Zr6Os7In16 (Fm-3m) / ML-DFT-r2SCAN / single-crystal elastic constant C12 115 GPa
Cr₂Ti₃LuKO₁₄ (R3̄) / ML-r2SCAN shifted to the HSE06 gap / Δn (long-wavelength limit) 0.040
Ag₂S₃O₆ (C2/c) / ML-r2SCAN+rVV10 shifted to the HSE06 gap / η_max of an ideal 0.5 μm thick solar cell (direct transitions only) 0.3 %
Sn4AuI7 (C2/m), (20-1) surface / ML-r2SCAN+rVV10 / direction-averaged surface stress (tensile positive) 0.04 N/m